Surrogate-model predictions

Cmcm InVO4(010) on I41/amd ZrSiO4(100) / ML-estimated r2SCAN+rVV10 / interface separation energy: 2.27 J/m2
Ru7B3(10-10)/CaPtO3(010) junction / ML-estimated r2SCAN+rVV10 (remark: this method failed a lab check: work of separation) / interface separation energy: 2.7 J/m2
platinum diselenide (0001)/niobium diantimonide (10-1) junction / ML-estimated r2SCAN+rVV10 / interface separation energy: 0.42 J/m2
tungsten carbide (10-11)/diyttrium carbide (0001) junction / ML-estimated r2SCAN+rVV10 / interface separation energy: 2.82 J/m2
cadmium diphosphide (100)/sodium telluride (110) junction / ML-estimated r2SCAN+rVV10 / interface separation energy: 0.64 J/m2
Sr3As4(010)/potassium niobate (010) junction / ML-estimated r2SCAN+rVV10 / interface separation energy: 1.01 J/m2
RbSmO2(0001)/BaMg2Sb2(10-11) junction / ML-estimated r2SCAN+rVV10 / interface separation energy: 0.23 J/m2
Cu3Sn(001)/dititanium nitride (111) junction / ML-estimated r2SCAN+rVV10 / interface separation energy: 2.95 J/m2
nickel antimonide (10-10)/tungsten carbide (11-20) junction / ML-estimated r2SCAN+rVV10 / interface separation energy: 2.76 J/m2
zabuyelite-type lithium carbonate (001) with a ruthenium(0001) overlayer / ML-estimated r2SCAN+rVV10 (remark: this method failed a lab check: a work of adhesion's change between two substrates) / work of interfacial separation per unit area: 0.46 J/m2
HoRh(110)/Mo3Al2C(110) junction / ML-estimated r2SCAN+rVV10 / interface separation energy: 3.42 J/m2
R3m GeTe(11-20) on Fd-3m MgRh2O4(110) / ML-estimated r2SCAN+rVV10 / interface separation energy: 1.86 J/m2